Surrogate-model predictions

rhombohedral RbNdO$_2$(0001) with a hcp Tl(0001) overlayer; estimated r²SCAN+rVV10 (remark: this method failed a lab check: work of separation); interfacial work of separation: 0.4 J/m²
interface between Sc(0001) and Sn-terminated Zr$_2$SnC(0001) (211 MAX structure); estimated r²SCAN+rVV10 (remark: this method has passed no lab check, and failed one on pairs that react); interfacial work of separation: 3.3 J/m²
cubic CaF$_2$(111) with a cubic ScPd$_3$(100) overlayer; estimated r²SCAN+rVV10 (remark: this method failed a lab check: work of separation); interfacial work of separation: 0.8 J/m²
Y(0001) on AlN(11−20) (wurtzite structure); estimated r²SCAN+rVV10 (remark: this method failed its lab check); interfacial work of separation: 2.4 J/m²
monoclinic HfZrO$_4$(001) [ferroelectric hafnia (100)] with a NaCl-type HoN(100) overlayer; estimated r²SCAN+rVV10; interfacial work of separation: 1.8 J/m²
hexagonal Mo$_2$GaC(0001) with a pyrite-type PdSb$_2$(111) overlayer; estimated r²SCAN+rVV10; interfacial work of separation: 3.2 J/m²
interface between RuAl(110) and BiOCl(001) (matlockite structure); estimated r²SCAN+rVV10 (remark: this method failed a lab check: a work of adhesion's change between two substrates); interfacial work of separation: 0.5 J/m²
tetragonal Ta$_3$B$_2$(100) with a cubic VN(100) overlayer; estimated r²SCAN+rVV10; interfacial work of separation: 3.3 J/m²
cubic CdS(100) with a cubic Si(100) overlayer; estimated r²SCAN+rVV10; interfacial work of separation: 1.9 J/m²
Pnnm CuSe2(101) on P63/mmc Hf(0001); estimated r²SCAN+rVV10; interfacial work of separation: 4.2 J/m²
fluorite-type HgF$_2$(111) with a trigonal MgBe$_2$N$_2$(0001) overlayer; estimated r²SCAN+rVV10; interfacial work of separation: 1.6 J/m²
cubic KCl(100) with an orthorhombic IrGe(001) overlayer; estimated r²SCAN+rVV10 (remark: this method failed a lab check: work of separation); interfacial work of separation: 0.4 J/m²
Pm-3n Nb3Ge(110) on R-3m CdCN2(01-12); estimated r²SCAN+rVV10 (remark: this method failed a lab check: work of separation); interfacial work of separation: 2.1 J/m²
Pm-3m YbIn(110) on R-3m Cs2O(0001); estimated r²SCAN+rVV10 (remark: this method failed a lab check: work of separation); interfacial work of separation: 0.6 J/m²
trigonal SrZn$_2$As$_2$(10-11) with a cubic ScAl$_3$(100) overlayer; estimated r²SCAN+rVV10 (remark: this method failed a lab check: work of separation); interfacial work of separation: 1.2 J/m²
fcc Pt(100) with a fcc Au(110) overlayer; estimated r²SCAN+rVV10; interfacial work of separation: 3.2 J/m²
cubic LiBr(100) with an orthorhombic BaTiO$_3$(100) overlayer; estimated r²SCAN+rVV10; interfacial work of separation: 0.9 J/m²
P63/mmc Ti3Al(10-10) on Pm-3m HoMg(100); estimated r²SCAN+rVV10; interfacial work of separation: 2.7 J/m²
tetragonal BiOF(001) with a rhombohedral LaAlO$_3$(01-12) overlayer; estimated r²SCAN+rVV10; interfacial work of separation: 0.8 J/m²
I4/mcm Zr2Si(211) on I41/amd Sn(110); estimated r²SCAN+rVV10; interfacial work of separation: 2.3 J/m²
CoAl(110) on MoO2(−101) (tugarinovite structure); estimated r²SCAN+rVV10 (remark: this method has passed no lab check, and failed one on pairs that react); interfacial work of separation: 2.1 J/m²
tetragonal FePt(100) with an orthorhombic SrNbO$_3$(010) overlayer; estimated r²SCAN+rVV10; interfacial work of separation: 3.7 J/m²
monoclinic ScAl$_3$N$_4$(010) [wurtzite (11-20)] with a hexagonal MnSb(10-10) overlayer; estimated r²SCAN+rVV10 (remark: this method failed a lab check: work of separation); interfacial work of separation: 1.1 J/m²
cementite-type Cr$_3$C(010) with a rutile IrO$_2$(100) overlayer; estimated r²SCAN+rVV10; interfacial work of separation: 6.1 J/m²